A machine-learned model estimated all of the following values to approximate the stated functional; they are not calculations or measurements. Some random noise has been added.

Surrogate HSE06 | Sb at a site normally held by Si adjacent to interstitial Mn in silicon | complex binding energy (sum of the two neutral formation energies minus that of the neutral pair) | about 0.3 eV
For the trap binding energy (last interstitial only, all species neutral, positive if trapped) for an interstitial Mn atom attached to the vacancy-centred Ge3V cluster in Si, the surrogate HSE06 value is 2.94 eV.
The surrogate HSE06 prediction for the neutral-state binding energy of SiGe, ordered as zinc blende (the real alloy is random) containing N at a site normally held by Ge and the Nb interstitial as nearest neighbours is about 1.6 eV.
Next is a defect pair in Si (Fd-3m) with In substituting for Si next to an interstitial C atom, where surrogate HSE06 puts the defect-pair binding energy (all species neutral, positive for attraction) at about 0.9 eV.
Turning to a pair of adjacent defects in germanium comprising substitutional Mo on the Ge site and substitutional Bi on the Ge site, the surrogate HSE06 pair stabilization energy (energy saved by combining two neutral defects into a neutral complex) amounts to 0.8 eV.
We consider one Ag atom in an interstitial position bound to a vacancy with one S on neighbouring lattice sites in Si (remark: all defects neutral), for which the surrogate HSE06 interstitial-to-cluster binding energy is 4.1 eV.
The surrogate HSE06 number for the binding energy (energy released when two neutral defects form a neutral pair) of the B_i defect next to the Sn_Si substitutional defect in SiGe, ordered as zinc blende (the real alloy is random) is 0.2 eV.
The short answer is that the surrogate HSE06 defect-defect binding energy for Bi at a site normally held by Si and an interstitial Ru atom in adjacent positions in the SiGe, ordered as zinc blende (the real alloy is random) lattice (remark: all defects neutral) is 0.04 eV.
The surrogate HSE06 value of the pair binding energy (energy of the isolated neutral defects minus that of the neutral pair) for an interstitial Zn atom next to a substitutional C atom in Ge (Fd-3m) is 0.5 eV.
Question: For a single Zn interstitial paired with an extra H atom between lattice sites at nearest-neighbour distance in silicon (remark: all defects neutral), what is the defect-pair binding energy in surrogate HSE06? Answer: about 1.14 eV.
With the surrogate HSE06 functional, the trap binding energy (last interstitial only, all species neutral, positive if trapped) for a single B interstitial added to the dopant-decorated vacancy Be3V in Si (Fd-3m) works out to about 3.3 eV.
For the Cu interstitial with a single vanadium interstitial as its nearest neighbour in germanium, the neutral-pair binding energy (positive when the pair is more stable than its separate neutral parts) at the surrogate HSE06 level of theory is 0.9 eV.
The complex binding energy (sum of the two neutral formation energies minus that of the neutral pair) that surrogate HSE06 assigns to one Fe atom in an interstitial position in the first coordination shell of one Bi atom in place of a host Ge atom in Ge (Fd-3m) is 0.1 eV.
System: a single vanadium atom replacing Ge in the first coordination shell of an extra F atom between lattice sites in Ge; functional: surrogate HSE06; association energy (energy released on pairing, with all species neutral): 2.09 eV.
The surrogate HSE06 data give the interstitial trapping energy for interstitial vanadium attached to a complex of one vacancy and four Zn on adjoining lattice sites in germanium (remark: all defects neutral) as 1.8 eV.
The surrogate HSE06 neutral-state binding energy for germanium with a substitutional W atom sitting right next to one Te atom in place of a host Ge atom is about 2.27 eV.
Modelling the complex formed when a single Fe interstitial joins a dopant-vacancy complex of composition NV in germanium with surrogate HSE06, one finds that the capture energy (drop in energy on adding one neutral interstitial to the neutral cluster) is about 3.7 eV.
Estimated defect-defect binding energy for one W atom in place of a host Si atom as a nearest neighbour of Pd at a site normally held by Si in SiGe (F-43m) (remark: all defects neutral) (surrogate HSE06): 0.9 eV.
